## a-Ta<sub>2</sub>O<sub>5</sub>–GeO<sub>2</sub> (48.1 mol% Ta<sub>2</sub>O<sub>5</sub>, 51.9 mol% GeO<sub>2</sub>)
ML-r2SCAN with HSE06's shift results
remark: a learned potential made the glass; this method failed a lab check
estimated optical band gap (Tauc): 4.91 eV

## orthorhombic FeP<sub>2</sub>(001) with a tetragonal CrO<sub>2</sub>(110) overlayer
ML-r2SCAN+rVV10 results
remark: this method failed a lab check
work of separation: 2.75 J/m2

## Mo [Im-3m, #229], Ag at infinite dilution
ML-r²SCAN results
solution enthalpy referenced to the pure solute element: 1.98 eV

## NiCu3 [Cmmm]
ML-PBEsol results
electrical resistivity at 300 K: 2.42 μΩ cm